A fitted model's guesses for known or invented materials (not simulated directly).

When a Fm-3m Cu(110)/P-3m1 SnS<sub>2</sub>(0001) Schottky contact is calculated with ML-r2SCAN+rVV10 with HSE06 band edges (remark: this method failed a lab check), the n-type barrier height is 0.5 eV.

We ran ML-r2SCAN+rVV10 with HSE06 band edges on a Pm-3m SrTl(110)/Pnma InSbS<sub>3</sub>(001) Schottky contact (remark: this method failed a lab check) and found that its n-type barrier height is 0.2 eV.

We ran ML-r2SCAN+rVV10 with HSE06 band edges on a P-6m2 WN(10-10)/Pnma NaMgF<sub>3</sub>(101) Schottky contact (remark: this method failed a lab check) and found that its n-type barrier height is 3.8 eV.

We ran ML-r2SCAN+rVV10 with HSE06 band edges on a Fm-3m YB<sub>12</sub>(111)/C2/m CuNbO<sub>3</sub>(021) Schottky contact (remark: this method failed a lab check) and found that its n-type barrier height is 0.7 eV.

We ran ML-r2SCAN+rVV10 with HSE06 band edges on a P6/mmm TiB<sub>2</sub>(10-12)/P4<sub>2</sub>/mnm ZnSb<sub>2</sub>O<sub>6</sub>(100) Schottky contact (remark: this method failed a lab check) and found that its n-type barrier height is -0.5 eV.

We ran ML-r2SCAN+rVV10 with HSE06 band edges on P-6m2 WN(0001) on P63/mmc WS2(0001) (remark: this method failed a lab check) and found that its n-type barrier height is 0.7 eV.

When Pm-3m HfIr3(110) on Fd-3m Ca2Nb2O7(110) is calculated with ML-r2SCAN+rVV10 with HSE06 band edges (remark: this method failed a lab check), the n-type barrier height is 0.6 eV.

We ran ML-r2SCAN+rVV10 with HSE06 band edges on a P6<sub>3</sub>/mmc Ru(10-10)/P6<sub>3</sub>22 SrTa<sub>4</sub>O<sub>11</sub>(11-20) Schottky contact (remark: this method failed a lab check) and found that its n-type barrier height is 1.5 eV.

We ran ML-r2SCAN+rVV10 with HSE06 band edges on Fm-3m Au(100) on Fd-3m CoCr2O4(100) (remark: this method failed a lab check) and found that its n-type barrier height is 1.7 eV.

We ran ML-r2SCAN+rVV10 with HSE06 band edges on an Im-3m Na(100)/P-3m1 Ag<sub>2</sub>BaS<sub>2</sub>(10-11) Schottky contact (remark: this method failed a lab check) and found that its n-type barrier height is -0.1 eV.

When a P6<sub>3</sub>/mmc Lu(0001)/Pnnm OsSb<sub>2</sub>(010) Schottky contact is calculated with ML-r2SCAN+rVV10 with HSE06 band edges (remark: this method failed a lab check), the n-type barrier height is 0.1 eV.

When a Pm-3m Ti<sub>3</sub>InN(111)/P2<sub>1</sub>/c As<sub>2</sub>Se<sub>3</sub>(010) Schottky contact is calculated with ML-r2SCAN+rVV10 with HSE06 band edges (remark: this method failed a lab check), the n-type barrier height is 1.3 eV.

When a Pm-3m Ba<sub>3</sub>SnO(111)/C2/c Y<sub>2</sub>SiO<sub>5</sub>(20-1) Schottky contact is calculated with ML-r2SCAN+rVV10 with HSE06 band edges (remark: this method failed a lab check), the n-type barrier height is 1.6 eV.

When a Fm-3m Cu(110)/Ia-3 La<sub>2</sub>O<sub>3</sub>(110) Schottky contact is calculated with ML-r2SCAN+rVV10 with HSE06 band edges (remark: this method failed a lab check), the n-type barrier height is 1.5 eV.

When Pm-3m TmAu(111) on I41/amd BaCu2O2(100) is calculated with ML-r2SCAN+rVV10 with HSE06 band edges (remark: this method failed a lab check; 4f levels left out), the n-type barrier height is 0.3 eV.

When Cmcm VB(010) on P-43m Cu3TaS4(110) is calculated with ML-r2SCAN+rVV10 with HSE06 band edges (remark: this method failed a lab check), the n-type barrier height is 1.2 eV.

When a C2 Ni<sub>5</sub>Ge<sub>3</sub>(100)/Pnnm FeP<sub>2</sub>(001) Schottky contact is calculated with ML-r2SCAN+rVV10 with HSE06 band edges (remark: this method failed a lab check), the n-type barrier height is 0.8 eV.

When a Fm-3m Pt(100)/R-3m Sr<sub>2</sub>NI(0001) Schottky contact is calculated with ML-r2SCAN+rVV10 with HSE06 band edges (remark: this method failed a lab check), the n-type barrier height is 1.5 eV.

We ran ML-r2SCAN+rVV10 with HSE06 band edges on P63/mmc Er(0001) on R3m GeTe(11-20) (remark: this method failed a lab check; 4f levels left out) and found that its n-type barrier height is 0.4 eV.

We ran ML-r2SCAN+rVV10 with HSE06 band edges on Pnma NiSi(001) on Aea2 Si2CN4(100) (remark: this method failed a lab check) and found that its n-type barrier height is 3.2 eV.

We ran ML-r2SCAN+rVV10 with HSE06 band edges on a P4/mmm CuAu(110)/Cmc2<sub>1</sub> Ag<sub>2</sub>GeS<sub>3</sub>(100) Schottky contact (remark: this method failed a lab check) and found that its n-type barrier height is 0.4 eV.

When a P4<sub>2</sub>/mnm MoO<sub>2</sub>(001)/P6<sub>3</sub>mc CdS(10-10) Schottky contact is calculated with ML-r2SCAN+rVV10 with HSE06 band edges (remark: this method failed a lab check), the n-type barrier height is 0.3 eV.

When a Pm-3n W(100)/Fm-3m MgSe(100) Schottky contact is calculated with ML-r2SCAN+rVV10 with HSE06 band edges (remark: this method failed a lab check), the n-type barrier height is 0.4 eV.

When a Pm-3m ScPt<sub>3</sub>(100)/P6<sub>3</sub>/mmc K<sub>3</sub>Sb(10-11) Schottky contact is calculated with ML-r2SCAN+rVV10 with HSE06 band edges (remark: this method failed a lab check), the n-type barrier height is -0.1 eV.